Properties predicted by machine learning for known or invented materials (not simulated directly):

Ca3UO6 (R-3), (01-12) surface | ML-r2SCAN | surface energy σ 1.01 J/m²
CdPt₄Se₅ (P-4m2, no. 115), temperature: 300 | ML-r2SCAN | direction-averaged phonon thermal conductivity of the isotopically pure crystal at 300 K from the Boltzmann transport equation with r2SCAN 12.0 W/(m K)